# ML estimates for real and hypothetical materials (not simulated directly)

At the ML-r²SCAN+rVV10 with HSE06 band edges level, Pm replacing Cd in Cd₂MgTe₃ in Cc (defect formation energy minimized over growth conditions) (remark: further charges may be stable) shows an energy of formation for net charge -1 with the electron chemical potential at the VBM of 4.35 eV.
According to ML-r²SCAN with HSE06 band edges, Co replacing Sn in Ag₂BeSnS₄ in I-4 (defect formation energy minimized over growth conditions) (remark: further charges may be stable) has an energy of formation for net charge -1 with the electron chemical potential at the VBM of 2.13 eV.
According to ML-r²SCAN with HSE06 band edges, Sn replacing Zn in YZnPO in R-3m (defect formation energy minimized over growth conditions) (remark: further charges may be stable) has an energy of formation for net charge -1 with the electron chemical potential at the VBM of 3.77 eV.
At the ML-r²SCAN+rVV10 with HSE06 band edges level, F replacing Se in Ag₂CdSiTeSe₃ in Cm (defect formation energy minimized over growth conditions) (remark: further charges may be stable) shows an energy of formation for net charge -1 with the electron chemical potential at the VBM of 2.85 eV.
According to ML-r²SCAN+rVV10 with HSE06 band edges, Er replacing Au in K₂AuP in Cmcm (defect formation energy minimized over growth conditions) (remark: further charges may be stable) has an energy of formation for net charge -1 with the electron chemical potential at the VBM of 4.42 eV.
According to ML-r²SCAN+rVV10 with HSE06 band edges, C replacing As in GeSi₂As₃ in C2/m (defect formation energy minimized over growth conditions) (remark: further charges may be stable) has an energy of formation for net charge -1 with the electron chemical potential at the VBM of 2.70 eV.
At the ML-r²SCAN with HSE06 band edges level, interstitial H in Al4GeS4 in Pa-3 (in the growth that favours it most) (remark: further charges may be stable) shows an energy of formation for net charge -1 with the electron chemical potential at the VBM of 3.74 eV.
According to ML-r²SCAN with HSE06 band edges, Ni replacing Cu in La₃CuGeS₇ in P6₃ (defect formation energy minimized over growth conditions) (remark: further charges may be stable) has an energy of formation for net charge -1 with the electron chemical potential at the VBM of 2.50 eV.